| compound | symmetry | functional | formation energy [eV per atom] |
|---|---|---|---|
| Y₆SnSe₃S₂ | C2/m, monoclinic | ML-r²SCAN | -1.93 |
| Ba₄Co₃IrO₁₂ | Im-3m, cubic | ML-r²SCAN | -1.92 |